| Crystal | Symmetry | Case | Theory | Result |
|---|---|---|---|---|
| SrAuCuGa₅ | Imm2, no. 44 | - | ML-r2SCAN | states at Fermi level with spin-orbit coupling 0.298 per eV per atom |
| SrPr₂Cd₆O₃ | P4/mmm, no. 123 | - | ML-r2SCAN | elastic constant (C13) 45 GPa |
| ZnGeAsP | Cc, no. 9 | T/K = 300 | ML-r2SCAN | lattice thermal conductivity (c) 23.8 W/(m K) |
| Mg₃Ir₂Cu | Cmmm, no. 65 | - | ML-r2SCAN | colour CIELAB (L*) 83.1 |